Throughout this document, values are a machine-learned model's estimates of what the named functional would produce, not calculations or measurements. Some random noise has been added.

Modelling the sodium(110)/scandium oxide (110) stack with an amount of F equivalent to 1/2 ML between the layers (remark: not checked against measurements) with ML-predicted DFT (r2SCAN), one finds that the work of separation after relaxation is about 1.0 J/m².
If ML-predicted DFT (r2SCAN) is used for ruthenium(0001)/molybdenum dioxide (010) with C impurities at 9.9e14 cm⁻² between film and substrate (remark: not checked against measurements), the resulting impurity-modified work of separation is about 1.54 J/m².
The binding energy (positive if they attract) (between neutral defects) for the S–Au complex ($\mathrm{S_{i}}$–$\mathrm{Au_{Ge}}$) in germanium, according to ML-predicted hybrid DFT (HSE06), is 0.8 eV.
This section concerns hafnium silicate (101) covered first with Mg impurities at 1.1e15 cm⁻² and then with niobium(110) (remark: not checked against measurements), whose work of separation (relaxed, with the impurity staying on whichever surface gives the lower energy) in ML-predicted DFT (r2SCAN) is 1.2 J/m².
[ML-predicted DFT (r2SCAN)] The work of separation (relaxed, with the impurity staying on whichever surface gives the lower energy) for platinum(001) on PdCoO2(01-12) with Cr at an areal density of 4.4 nm^-2 trapped beneath the film (remark: not checked against measurements) is 1.9 J/m².
System: the oxygen–niobium complex (O(i)–Nb(Si)) in diamond cubic Si (Fd-3m); functional: ML-predicted hybrid DFT (HSE06); binding energy E_b for neutral defects (isolated defects minus complex): 1.5 eV.
The ML-predicted DFT (r2SCAN) number for the interfacial segregation energy (energy at the preferred interface site, taking the semiconductor interior as zero) of a single Ru interstitial at the interface between ErZn12 and SiGe(110) (remark: an idealized interface) is -1.8 eV.
As for a film of rhenium(0001) on zinc oxide (10-10) with S at 7.0 atoms per nm² at the interface (remark: this method failed a lab check: a work of adhesion's change between two substrates), the impurity-modified work of separation with ML-predicted r2SCAN+rVV10 comes out at about 0.5 J/m².
The ML-predicted DFT (r2SCAN) number for the dopant segregation energy (best interface site relative to the semiconductor interior, negative if the interface is preferred) of the Sb-on-Si substitution placed at the Y3Si5 (AlB2 type with ordered vacancies)-on-SiGe(110) interface (remark: an idealized interface) is -0.7 eV.
Checked the ML-predicted r2SCAN+rVV10 work of separation (relaxed, with the impurity staying on whichever surface gives the lower energy) for zinc fluoride (110) coated with CuAu(101), with 8.1e14 B atoms per square centimetre at the boundary (remark: this method failed a lab check: a work of adhesion's change between two substrates) and got 0.8 J/m².
If ML-predicted DFT (r2SCAN) is used for copper(111) deposited over 0.42 ML of Mg on Zr-ended zirconium diboride (0001) (remark: not checked against measurements), the resulting work of separation (relaxed separated slabs minus the joined interface, per unit area, with the impurity on its preferred side) is about 2.0 J/m².
Applied to the complex formed by a Zn interstitial and a Pd-on-Zn substitution in zinc-blende ZnS (No. 216), ML-predicted hybrid DFT (HSE06) gives the binding energy (positive if they attract) (between neutral defects) as 3.33 eV.
The ML-predicted hybrid DFT (HSE06) result for the E_bind (energy released on pairing) for neutral pair from neutral constituents of Cl on Si's site next to interstitial H in diamond cubic Si (Fd-3m) is 2.11 eV.
[ML-predicted hybrid DFT (HSE06)] The pair binding energy (positive means attraction) for neutral pair from neutral constituents for W on Ti's site next to Zn on Ti's site in rutile TiO2 (P42/mnm) is about 1.32 eV.
